Learned estimates of DFT results (not simulated directly):

We ran ML-r2SCAN on Si (001) covered by MgGa2 and found that its interfacial energy is 0.80 J/m2.
We ran ML-r2SCAN on Pt2Si on AlGaN2(000-1) and found that its interfacial energy is 1.74 J/m2.
When GaN (0001) covered by Bi is calculated with ML-r2SCAN, the interfacial energy is 1.40 J/m2.
We ran ML-r2SCAN on VPt2 on InGaP2(001) and found that its interfacial energy is 0.59 J/m2.
We ran ML-r2SCAN on CdZnTe2 (001) covered by HfNi2Si2 and found that its interfacial energy is 1.10 J/m2.
When InGaAs2 (110) covered by TiNi2Ga is calculated with ML-r2SCAN, the interfacial energy is 0.75 J/m2.
When BAs (110) covered by Pt2Sn3 is calculated with ML-r2SCAN, the interfacial energy is 1.26 J/m2.
We ran ML-r2SCAN on Rh2Ge on InGaAs2(001) and found that its interfacial energy is 0.77 J/m2.
We ran ML-r2SCAN on LaCu2 on AlGaN2(0001) and found that its interfacial energy is 0.38 J/m2.
We ran ML-r2SCAN on YC2 on N-terminated diamond(111) and found that its interfacial energy is 3.62 J/m2.
When VPd3 on Si(001) is calculated with ML-r2SCAN, the interfacial energy is -0.81 J/m2.
When ZnS (001) covered by Pd3Sn is calculated with ML-r2SCAN, the interfacial energy is 1.17 J/m2.